In place of calculations or measurements, all entries below give a machine-learned model's estimate of what the named method would yield. Some random noise has been added.

Surrogate r²SCAN+rVV10 separation energy per unit area (after relaxation, impurity kept on the side that minimizes the energy) for an interface holding 1.4e15 fluorine atoms per square centimetre between In(101) and VC(001) (remark: this method has passed no lab check, and failed one on pairs that react): 1.2 J m⁻².
What does surrogate DFT-HSE06 give for the binding energy Eb for neutral defects (positive = bound) of a S_i-Cl_O pair in α-quartz germania (No. 152)? 2.2 eV.
Going by surrogate DFT-HSE06, the binding energy (positive if they attract) (between neutral defects) for Mg replacing Ga complexed with Al at an interstitial site (Mg_Ga–Alᵢ) in alpha-GaN should be 4.0 eV.
Note that the surrogate r²SCAN+rVV10 work of separation for W(110)/RhSi(001) with 1.1e15 sulfur atoms per square centimetre between film and substrate (remark: this method has passed no lab check, and failed one on pairs that react) is 0.9 J m⁻².
For a complex of Ni at a substitutional site and a Zr interstitial in Si (silicon), the E_b for neutral pair from neutral constituents (positive means attraction) expected from surrogate DFT-HSE06 is 2.4 eV.
Surrogate DFT-r2SCAN | Sn(100) on corundum-type Al2O3(0001) with an amount of hydrogen equivalent to 1.08 ML trapped beneath the film (remark: not checked against measurements) | interfacial work of separation (both surfaces relaxed, impurity retained by the one that binds it more strongly) | about 0.1 J m⁻²
In surrogate DFT-HSE06, the binding energy (positive if they attract) (between neutral defects) associated with Ca on Sr's site next to interstitial Mn in tetragonal SrTiO3 (I4/mcm) is 1.4 eV.
In this work, the binding energy (positive if they attract) (between neutral defects) for Mo at an interstitial site neighboring N at an interstitial site (Mo_i–N_i) in cubic scandium oxide at the surrogate DFT-HSE06 level is about 5.3 eV.
